Estimated by a model fitted to DFT

We ran ML-estimated HSE06 on a complex of Cd substituting for Mg and one Sr atom in place of a host Mg atom at nearest-neighbour separation in rock-salt MgO and found that its complex binding energy with E_F at the conduction band's bottom is 0.1 eV.
When a complex of a Nb_Si substitution and sulfur at an oxygen site in orthorhombic Si2N2O is calculated with estimated HSE06, the binding energy (positive if they attract) (Nb_Si(-1) + S_O(0) → Nb_Si–S_O(-1)) is 0.77 eV.
When interstitial Fe next to interstitial vanadium (V, which isn't a vacancy) in C in Fd-3m is calculated with ML-estimated hybrid DFT (HSE06), the E<sub>bind</sub> for (Fe<sub>i</sub>-vanadium<sub>i</sub>)<sup>2+</sup> from Fe<sub>i</sub><sup>1+</sup> + vanadium<sub>i</sub><sup>1+</sup> (isolated defects minus complex) is 0.51 eV.
We ran ML-estimated HSE06 on the 1NN complex of an interstitial Li atom with the C_i defect in BN in F-43m and found that its binding energy of the neutral pair is 3.86 eV.
We ran ML-HSE06 on a nearest-neighbor pair of a Be atom at an interstitial site and a K_Ga substitution in wurtzite GaN in P63mc and found that its binding energy (positive if they attract) (Fermi level at the valence band's top) is 0.62 eV.
When a complex of gallium substituting for beryllium and interstitial sodium in α-BeO is calculated with ML-estimated HSE06, the Fermi-level-dependent binding energy at the valence band's top is -0.85 eV.
When C on the Hf site paired with a Nb_Hf substitution in monoclinic HfO2 is calculated with ML-HSE06, the neutral-state association energy is 0.4 eV.
We ran ML-HSE06 on gallium replacing a germanium atom paired with substitutional palladium on the germanium sublattice in diamond-cubic Ge in Fd-3m and found that its binding energy (positive if they attract) (Ga_Ge(-1) + Pd_Ge(0) → Ga_Ge–Pd_Ge(-1)) is 0.26 eV.
We ran ML-estimated HSE06 on a nearest-neighbor pair of a Na interstitial and N on the C site in 4H-SiC and found that its fixed-charge binding energy for N_C(+1) + Na_i(+1) + 2 e⁻ → N_C–Na_i(0) is 0.45 eV.
When S on the P site paired with Sr substituting for Ga in zinc-blende GaP is calculated with ML-predicted HSE06, the E_B (neutral) is 2.81 eV.
We ran ML-estimated HSE06 on a nearest-neighbor pair of magnesium replacing an aluminum atom and substitutional magnesium on the aluminum sublattice in α-Al2O3 in R-3c and found that its binding energy with pair and constituents neutral is 0.46 eV.
When the first-neighbour pair formed by the Mn_i defect and the Ga_Sb substitutional defect in zinc-blende GaSb is calculated with ML-predicted HSE06, the binding energy for E_F pinned at mid-gap is 1.16 eV.
When substitutional sodium on the gallium sublattice next to substitutional sulfur on the arsenic sublattice in zinc-blende GaAs is calculated with surrogate HSE06, the binding energy (positive if they attract) (Na_Ga(-1) + S_As(+1) → Na_Ga–S_As(0)) is 1.05 eV.
We ran estimated HSE06 on the Mo_Ga-Cl_i pair in β-Ga2O3 and found that its binding energy for E_F pinned at mid-gap is 0.01 eV.
We ran ML-estimated HSE06 on substitutional As on the B site immediately neighbouring F occupying one As site in zinc-blende BAs and found that its Fermi-level-dependent binding energy at mid-gap is 3.03 eV.
When the Lu_La-Na_i complex in rhombohedral LaAlO3 is calculated with ML-estimated HSE06, the energy released by the reaction Lu_La(+1) + Na_i(+1) → Lu_La–Na_i(+2) is 0.09 eV.
When a complex of one Zn atom in place of a host W atom and an empty Se lattice site at nearest-neighbour separation in 2H-WSe2 in P63/mmc is calculated with ML-estimated HSE06, the energy lowering upon pairing, Zn_W(0) + v_Se(0) → Zn_W–v_Se(0) is 1.29 eV.
When the V_Ca-Cu_i pair in CaF2 in Fm-3m is calculated with ML-HSE06, the binding energy (positive if they attract) (v_Ca(0) + Cu_i(+2) → v_Ca–Cu_i(+2)) is 2.38 eV.
We ran estimated HSE06 on Cd on the Si sublattice as a nearest neighbour of the Ge_Si substitutional defect in α-quartz SiO2 and found that its pair binding energy at total charge 0 is 0.27 eV.
We ran ML-predicted HSE06 on interstitial Cu next to interstitial N in monoclinic ZrO2 in P21/c and found that its fixed-charge binding energy for Cu_i(+1) + N_i(0) → Cu_i–N_i(+1) is 0.76 eV.
When Cl on the O site paired with Si replacing a Cu atom in cuprite (Cu2O) is calculated with estimated HSE06, the binding energy (positive if they attract) (Fermi level at the conduction band's bottom) is 0.09 eV.
When Sr on Hf's site next to interstitial H in HfSiO4 in I41/amd is calculated with ML-predicted HSE06, the energy lowering upon pairing, Sr_Hf(-2) + H_i(-1) → Sr_Hf–H_i(-3) is -0.48 eV.
When a nearest-neighbor pair of interstitial Cu and a Hf atom occupying a La site in hexagonal La2O3 is calculated with ML-predicted HSE06, the fixed-charge binding energy for Hf_La(+1) + Cu_i(+1) → Hf_La–Cu_i(+2) is 0.38 eV.
We ran ML-predicted HSE06 on substitutional C on the N sublattice next to Mn at an Al site in wurtzite AlN and found that its binding energy (attraction positive) for C_N(0) + Mn_Al(0) → C_N–Mn_Al(0) is 1.32 eV.